Estimates for ideal, clean interfaces

Q: What does ML-predicted r²SCAN+rVV10 give for tetragonal CoGa$_{3}$(001)/orthorhombic FeAl$_{3}$Si$_{2}$(100)?
A: The interface separation energy is 2.7 J/m^2.